Values estimated by a neural network for possibly hypothetical materials (not first-principles results)

Crystal; Space group; Method; Strongest infrared line's intensity [km/mol]
cubic Li6Mg7HfP8; F-43m; ML-r2SCAN meta-GGA; 3971
orthorhombic Sr2Mg3S5; Cmcm; ML-r²SCAN and PBEsol+U; 764
triclinic C2H5CdN3O5Se; P-1; ML-r²SCAN+rVV10 and r²SCAN; 2032
Sr3Ga2MoO9; P-3m1; ML-r2SCAN meta-GGA; 4394